Surrogate-model predictions

Ti₃SiC₂ (0001) [P6₃/mmc]/Sr₃Ti₂O₇ (001) [I4/mmm] was studied in ML-predicted r2SCAN+rVV10 (remark: this method failed a lab check: work of separation), where its work of separation equals 1.92 J/m². ErMg (110) [Pm3̄m]/AlInP₂ (100) [P4̄m2] [zincblende (110)] was studied in ML-predicted r2SCAN+rVV10 (remark: this method failed a lab check: work of separation), where its work of separation equals 2.13 J/m². Ba₂In₂O₅ (100) [Ima2]/CaNb₂O₄ (100) [Pbcm] was studied in ML-predicted r2SCAN+rVV10, where its work of separation equals 3.09 J/m². Na (100) [Im3̄m]/NbGa₃ (112) [I4/mmm] was studied in ML-predicted r2SCAN+rVV10, where its work of separation equals 1.09 J/m². P6/mmm BaAg5(0001) on P6322 BaAl2O4(0001) was studied in ML-predicted r2SCAN+rVV10 (remark: this method failed a lab check: work of separation), where its work of separation equals 1.28 J/m². C2/m TaTe2(20-1) on F-43m LuNiSb(110) was studied in ML-predicted r2SCAN+rVV10 (remark: this method failed a lab check: work of separation), where its work of separation equals 0.99 J/m². Fm-3m Co2MnSi(111) on P6/mmm ThIr5(0001) was studied in ML-predicted r2SCAN+rVV10, where its work of separation equals 4.93 J/m². Within ML-predicted r2SCAN+rVV10, Fm-3m SnTe(110) on P3121 B2O3(01-11) is found to have a work of separation of 0.24 J/m². Within ML-predicted r2SCAN+rVV10, YbHg (111) [Pm3̄m]/YZn (111) [Pm3̄m] is found to have a work of separation of 2.64 J/m². Within ML-predicted r2SCAN+rVV10, MgPd (111) [Pm3̄m]/Si (111) [Fd3̄m] (remark: this method failed a lab check: work of separation) is found to have a work of separation of 2.91 J/m². BaMoO₃ (100) [Pm3̄m]/LaCuOSe (102) [P4/nmm] was studied in ML-predicted r2SCAN+rVV10 (remark: this method failed a lab check: work of separation), where its work of separation equals 1.53 J/m². P63/mmc Ta2AlC(0001) on Pm-3m ThRh3(110) was studied in ML-predicted r2SCAN+rVV10, where its work of separation equals 5.5 J/m².